Estimates for ideal, clean interfaces

With estimated r2SCAN+rVV10, we obtain for a film of Ca(111) on GaN(101̄0) (remark: this method failed its lab check) a W_sep of 2.03 J m-2.
With estimated r2SCAN+rVV10, we obtain for Pnnm PtGe₂(101) grown on Cmcm BaZnOS(010) (remark: this method failed a lab check: work of separation) a W_sep of 0.63 J m-2.
Calculations on P2₁3 RhSi(100) grown on Pm3̄m Ni₃Si(100) with estimated r2SCAN+rVV10 yield a W_sep of 5.01 J m-2.
With estimated r2SCAN+rVV10, we obtain for P4/nmm Ta2Se(001) on R-3 BaSnF6(10-10) (remark: this method failed a lab check: work of separation) a W_sep of 0.34 J m-2.
With estimated r2SCAN+rVV10, we obtain for P6₃/mmc Tc(0001) grown on Cmcm CaTi₂O₄(021) a W_sep of 3.2 J m-2.
With estimated r2SCAN+rVV10, we obtain for Fm3̄m HoS(100) grown on Fm3̄m Al(110) a W_sep of 1.26 J m-2.
Calculations on Pm3̄m ZrIr₃(111) grown on P6₃/mmc Co(101̄0) with estimated r2SCAN+rVV10 yield a W_sep of 4.5 J m-2.
With estimated r2SCAN+rVV10, we obtain for I4/mmm K₂MgH₄(001) grown on Fd3̄m Ge(100) a W_sep of 1 J m-2.
With estimated r2SCAN+rVV10, we obtain for I4/mcm Ni₂B(101) grown on Fd3̄m ScNi₂(100) a W_sep of 4.05 J m-2.
With estimated r2SCAN+rVV10, we obtain for a film of Ni(111) on BaWO₄(001) (remark: this method failed a lab check: a work of adhesion's change between two substrates) a W_sep of 0.74 J m-2.
Calculations on a film of Pt₃Sn(111) on MoB₂(011̄2) with estimated r2SCAN+rVV10 (remark: this method has passed no lab check, and failed one on pairs that react) yield a W_sep of 3.44 J m-2.
With estimated r2SCAN+rVV10, we obtain for P4/mmm MnPt(101) grown on I4/mmm Ca₄Sb₂O(001) (remark: this method failed a lab check: work of separation) a W_sep of 1.34 J m-2.
With estimated r2SCAN+rVV10, we obtain for P-421c Pd4Se(100) on Pm-3m Ti3AlN(110) a W_sep of 5.32 J m-2.
Calculations on a film of Ni(111) on YAlO₃(100) with estimated r2SCAN+rVV10 (remark: this method failed a lab check: a work of adhesion's change between two substrates) yield a W_sep of 1.51 J m-2.
Calculations on Pnnm Zr₂Se(010) grown on P6₃/mmc AuSn(101̄0) with estimated r2SCAN+rVV10 yield a W_sep of 2.13 J m-2.
With estimated r2SCAN+rVV10, we obtain for P3̄m1 Ti₂O(011̄1) grown on Cmcm KCuO₂(110) (remark: this method failed a lab check: work of separation) a W_sep of 4.65 J m-2.
With estimated r2SCAN+rVV10, we obtain for Fm3̄m LaTe(100) grown on I4₁/a BaAu₂O₄(112) (remark: this method failed a lab check: work of separation) a W_sep of 3.89 J m-2.
Calculations on P4/mmm CuAu(110) grown on R3̄m CuInO₂(011̄2) with estimated r2SCAN+rVV10 (remark: this method failed a lab check: work of separation) yield a W_sep of 1.4 J m-2.
With estimated r2SCAN+rVV10, we obtain for Immm Nb₃B₄(001) grown on I222 Ag₂BaSnSe₄(010) (remark: this method failed a lab check: work of separation) a W_sep of 2.23 J m-2.
With estimated r2SCAN+rVV10, we obtain for Fm-3m PtSn2(110) on P-6m2 MoP(10-10) a W_sep of 1.46 J m-2.
Calculations on R32 Ni₃S₂(101̄1) grown on R3̄m B₁₃C₂(0001) with estimated r2SCAN+rVV10 yield a W_sep of 2.45 J m-2.
Calculations on Bi(0001) on RuO2(100) (rutile structure) with estimated r2SCAN+rVV10 (remark: this method has passed no lab check, and failed one on pairs that react) yield a W_sep of 0.76 J m-2.
With estimated r2SCAN+rVV10, we obtain for R3̄c Ni₃C(101̄4) grown on P2/c ZnWO₄(111) (remark: this method failed a lab check: work of separation) a W_sep of 1.66 J m-2.
Calculations on Pm3̄n V₃Sn(111) grown on Fm3̄m ThO₂(111) with estimated r2SCAN+rVV10 (remark: this method failed a lab check: work of separation) yield a W_sep of 2.32 J m-2.